At the ML-DFT-r2SCAN level, dilute-limit Cu incorporation in β-calcium shows a heat of solution from its element of 0.72 eV.

According to ML-DFT-r2SCAN, dilute-limit Ca incorporation in Ir (iridium) (Fm3̄m) has a heat of solution from its element of 0.84 eV.

At the ML-DFT-r2SCAN level, Ca₄LaSb₃O₁₂ (C2/m) shows a hole mass of 2.19 m_e.

According to ML-r²SCAN+rVV10, amorphous 39Ta₂O₅–35La₂O₃–26Al₂O₃ (mol%) (remark: a learned potential made the glass) has a formation energy of -3.37 eV/atom.

At the ML-DFT-r2SCAN level, Sc₂O₂(TeO₃) (P2₁/c) shows an electronic permittivity of 4.16.

According to ML-r²SCAN+rVV10, the potassium lithium zinc sulfide KLiZnS₂ (C2/c) has an electron effective mass of 0.31 electron masses.

According to ML-DFT-r2SCAN, the Mn-Pd-Rh-W compound MnPd₆Rh₃W₂ (P6/mmm) has a formation energy of -0.13 eV per atom.

According to ML-DD-RSH-CAM, C_O in KBePO₄ (potassium beryllium phosphate) (Pna2₁) (remark: further charges may be stable) has a transition level above valence band (0/-1) of 6.49 eV.

According to ML-r²SCAN with hybrid band edges, the Si/amorphous Hf₀.₇Ga₀.₃O₁.₈₅ interface (remark: a learned potential made the glass; this method failed a lab check) has an electron barrier of 1.18 eV.

According to ML-DFT-r2SCAN, HoBi₂O₄Br (P4/mmm) has a static dielectric constant of 23.5.

According to ML-r²SCAN+U, NiSn2O5 (P21/m) has a bulk modulus of 153 GPa.

According to ML-DFT-r2SCAN, the Sr_Ca + Ca_Sr antisite pair in SrCaBeB₆O₁₂ (R3̄) (charge: 0) has an energy to exchange two nearby atoms of 0.15 eV.